Au(111) [Fm-3m] contact on Ba2ZnN2(101) [I4/mmm] / ML-r2SCAN+rVV10 with HSE06 band edges (remark: this method failed a lab check) / n-type Schottky barrier 0.85 eV
Ir2Si(010) [Pnma] contact on HgCdTe2(001) [P-4m2] [zincblende (100)] / ML-r2SCAN+rVV10 with HSE06 band edges (remark: this method failed a lab check) / n-type Schottky barrier -0.22 eV
LaS(100) [Fm-3m] contact on Ba2PdF6(100) [Cmce] / ML-r2SCAN+rVV10 with HSE06 band edges (remark: this method failed a lab check) / n-type Schottky barrier 0.94 eV
P6/mmm FeSn(10-10) on P-3m1 SnS2(0001) / ML-r2SCAN+rVV10 with HSE06 band edges (remark: this method failed a lab check) / n-type Schottky barrier 0.45 eV
Pt(111) [Fm-3m] contact on YFeO3(001) [Pnma] / ML-r2SCAN+rVV10 with HSE06 band edges (remark: this method failed a lab check) / n-type Schottky barrier 1.61 eV
PtIn2(111) [Fm-3m] contact on Y2Ti2O7(110) [Fd-3m] / ML-r2SCAN+rVV10 with HSE06 band edges (remark: this method failed a lab check) / n-type Schottky barrier 0.72 eV
AuSn(0001) [P63/mmc] contact on V2O5(001) [P21/m] / ML-r2SCAN+rVV10 with HSE06 band edges (remark: this method failed a lab check) / n-type Schottky barrier 0.35 eV
Fm-3m Co2FeAl(110) on I4mm Pb2ZrTiO6(110) [perovskite (100)] / ML-r2SCAN+rVV10 with HSE06 band edges (remark: this method failed a lab check) / n-type Schottky barrier 1.03 eV
V2B3(010) [Cmcm] contact on LaGaO3(100) [Pnma] / ML-r2SCAN+rVV10 with HSE06 band edges (remark: this method failed a lab check) / n-type Schottky barrier 1.66 eV
YSi2(001) [I41/amd] contact on BaMg2P2(0001) [P-3m1] / ML-r2SCAN+rVV10 with HSE06 band edges (remark: this method failed a lab check) / n-type Schottky barrier 0.59 eV
Au(111) [Fm-3m] contact on MgB7(011) [Imma] / ML-r2SCAN+rVV10 with HSE06 band edges (remark: this method failed a lab check) / n-type Schottky barrier 1.37 eV
ZrMo2(110) [Fd-3m] contact on Bi2OS2(001) [P4/nmm] / ML-r2SCAN+rVV10 with HSE06 band edges (remark: this method failed a lab check) / n-type Schottky barrier -0.28 eV